| crystal | theory | remark | ΦBn [eV] |
|---|---|---|---|
| Pm-3m TbZn(110) on Fm-3m CaSe(100) | ML-r²SCAN+rVV10 with HSE06 band edges | this method failed a lab check; 4f levels left out | 0.37 |